Machine-learning estimates, not calculations

HfTe3(001) grown on Mo3Si(110) / ML-predicted r2SCAN+rVV10 / work of separation 2.71 J m-2
Bi4O7(100) grown on GaSe(0001) (P63/mmc) / ML-predicted r2SCAN+rVV10 / work of separation 0.22 J m-2
Fm-3m TaN(100) on R-3m MoB2(10-14) / ML-predicted r2SCAN+rVV10 / work of separation 3.22 J m-2
hexagonal YSi2(10-11) grown on NbP(103) / ML-predicted r2SCAN+rVV10 / work of separation 1.82 J m-2
P-3m1 Ta2C(10-10) on Pm-3m MgAu(111) / ML-predicted r2SCAN+rVV10 / work of separation 3.34 J m-2
Fd-3m LaMg2(111) on P-3m1 BaMg2Sb2(0001) / ML-predicted r2SCAN+rVV10 (remark: this method failed a lab check: work of separation) / work of separation 1.19 J m-2
Ti3O(0001) grown on TaB2(10-11) / ML-predicted r2SCAN+rVV10 / work of separation 4.39 J m-2
Re(0001) on Re-terminated ReB2(0001) (rhenium diboride type) / ML-predicted r2SCAN+rVV10 (remark: this method has passed no lab check, and failed one on pairs that react) / work of separation 5.9 J m-2
Os(0001) grown on Sr3V2O8(0001) / ML-predicted r2SCAN+rVV10 (remark: this method failed a lab check: work of separation) / work of separation 0.92 J m-2
P-3m1 Ta2C(0001) on R-3m PdCoO2(01-12) / ML-predicted r2SCAN+rVV10 / work of separation 4.19 J m-2
ScPt3(111) grown on Ba3P2O8(0001) / ML-predicted r2SCAN+rVV10 (remark: this method failed a lab check: work of separation) / work of separation 0.92 J m-2
VRh3(100) grown on LaPd3(100) / ML-predicted r2SCAN+rVV10 / work of separation 4.45 J m-2
P21/c MoO2(100) on P3121 GeO2(10-10) / ML-predicted r2SCAN+rVV10 (remark: this method failed a lab check: work of separation) / work of separation 3.43 J m-2
Fm-3m LaS(100) on P4/mmm MnPd(001) / ML-predicted r2SCAN+rVV10 / work of separation 2 J m-2
P-62m Pd2Si(10-10) on Pm-3m NdZn(110) / ML-predicted r2SCAN+rVV10 / work of separation 2.9 J m-2
Pt2Si(100) grown on CoB(210) / ML-predicted r2SCAN+rVV10 / work of separation 3.24 J m-2
Cmcm LaRh(111) on Fm-3m Ag(111) / ML-predicted r2SCAN+rVV10 / work of separation 1.86 J m-2
Nb3Te4(10-10) grown on rhombohedral GeTe(11-20) / ML-predicted r2SCAN+rVV10 (remark: this method failed a lab check: work of separation) / work of separation 1.01 J m-2
SrRuO3(100) grown on ScPtSb(110) / ML-predicted r2SCAN+rVV10 (remark: this method failed a lab check: work of separation) / work of separation 1.87 J m-2
ZnGeN2(010) grown on MgIn2S4(100) / ML-predicted r2SCAN+rVV10 / work of separation 1.27 J m-2
LaZn(110) grown on LaRh2(100) / ML-predicted r2SCAN+rVV10 / work of separation 2.77 J m-2
Cs(110) grown on Ca2Ge(100) / ML-predicted r2SCAN+rVV10 (remark: this method failed a lab check: work of separation) / work of separation 0.34 J m-2
P-3m1 HfSe2(0001) on I4/mmm K2HgO2(001) / ML-predicted r2SCAN+rVV10 / work of separation 0.28 J m-2
Ir(100) grown on HfMo2(111) / ML-predicted r2SCAN+rVV10 / work of separation 6.74 J m-2
Ru4Si3(001) grown on Au2O3(010) / ML-predicted r2SCAN+rVV10 (remark: this method failed a lab check: work of separation) / work of separation 3.74 J m-2
Na(110) on SnO2-terminated BaSnO3(001) (cubic perovskite type) / ML-predicted r2SCAN+rVV10 (remark: this method failed a lab check: a work of adhesion's change between two substrates) / work of separation 1.83 J m-2
CoSi(110) grown on Ta3B2(100) / ML-predicted r2SCAN+rVV10 / work of separation 5.22 J m-2
Pm-3m CuAu3(110) on R-3m Pt3Te4(0001) / ML-predicted r2SCAN+rVV10 / work of separation 1.22 J m-2
P4/mmm PdHg(101) on I4/mmm Ba2PbO4(112) / ML-predicted r2SCAN+rVV10 (remark: this method failed a lab check: work of separation) / work of separation 0.85 J m-2
SrGa4(112) grown on ScNiSb(110) / ML-predicted r2SCAN+rVV10 (remark: this method failed a lab check: work of separation) / work of separation 1.79 J m-2
Fd-3m Ge(100) on I41/a SrMoO4(101) / ML-predicted r2SCAN+rVV10 / work of separation 0.39 J m-2
body-centered cubic W(111) grown on Sc5Ge3(0001) / ML-predicted r2SCAN+rVV10 / work of separation 4.36 J m-2